Estimates, from a fitted model

For each compound: ML-estimated elastic stiffness c_44 [GPa]; ML-estimated mean atomic volume [Å³/atom]; ML-estimated room-temperature thermal conductivity [W/(m K)]; ML-estimated bulk modulus [gigapascals]
Mn₃.₆₁Sn₀.₃₉: 88, 13.7, 5.3, 98
Cr0.94Ru0.06: 108, 12.0, 21, 183
Al0.8Fe0.1896Co6.1304W0.88: 158, 11.5, 19, 215
Se0.9O0.1: 13.2, 27, 0.9, 14.7
Fe₀.₅₃Mn₀.₄₇: 145, 12.0, 21, 131
Sb₇Cl₃: 21.4, 31, 1.1, 28.9
Sr₀.₉₂Yb₀.₀₈: 9.6, 55, 7.7, 12.6
EuMg₃In: 29.1, 27, 18, 36.3
KAg3F4: 10.9, 16.1, 0.9, 50
HgAu: 23.0, 19.3, 70, 84
ZrBaBi: 21.8, 34, 1.5, 39.1
Fe₀.₅Mn₀.₅: 140, 12.0, 28, 136
P₂GeMo₅: 121, 14.4, 14, 244
PrSi₃N₅: 99, 11.8, 7.1, 166
Zn₂Ge: 39.9, 18.0, 21, 71
Yb2MnNi: 24.0, 22, 7.8, 44.2